monoclinic CrRbP2O7 (C2) was studied in ML-r2SCAN+rVV10, where its hole eff. mass equals 9.7 mₑ. Within ML-r2SCAN+rVV10, Mg3SnTe4 (P2/c) is found to have a hole eff. mass of 0.37 mₑ. trigonal TaRuSrO6 (P312) was studied in ML-DFT-r2SCAN, where its hole eff. mass equals 7.7 mₑ. Within ML-DFT-r2SCAN, Bi2ZnZrO6 (P21) is found to have a hole eff. mass of 3.13 mₑ. monoclinic Ga3YN4 (Cm) was studied in ML-DFT-r2SCAN, where its hole eff. mass equals 2.71 mₑ. C9H14BrSeO4 (P-1) was studied in ML-r2SCAN+rVV10, where its hole eff. mass equals 7.8 mₑ. Within ML-DFT-r2SCAN, Ti2Mg4O9 (P-3c1) is found to have a hole eff. mass of 4.4 mₑ. triclinic Si36H16S10O2 (P-1) was studied in ML-r2SCAN+rVV10, where its hole eff. mass equals 1.30 mₑ. δ-CaTeO3 was studied in ML-r2SCAN+rVV10, where its hole eff. mass equals 2.94 mₑ. triclinic Ga7AlSr12O24 (P-1) was studied in ML-r2SCAN+rVV10, where its hole eff. mass equals 12.2 mₑ. Within ML-r2SCAN+rVV10, GeSc2Se5 (P2/m) is found to have a hole eff. mass of 0.75 mₑ. triclinic AlGaZnCu2Se5 (P1) was studied in ML-DFT-r2SCAN, where its hole eff. mass equals 0.82 mₑ. orthorhombic GeWO5 (Pmc2_1) was studied in ML-DFT-r2SCAN, where its hole eff. mass equals 3.20 mₑ. Within ML-r2SCAN+rVV10, rhombohedral AgLuCaTe3 (R3m) is found to have a hole eff. mass of 0.41 mₑ. Within ML-DFT-r2SCAN, monoclinic AlGdBaO4 (P2_1/c) is found to have a hole eff. mass of 5.0 mₑ. Within ML-HSE06 with spin-orbit coupling where it matters, averaged at 300 K, over all directions, monoclinic CuLu2LiSe4 (Pm) is found to have a HSE06 mean hole effective mass m_h* of 0.62 mₑ.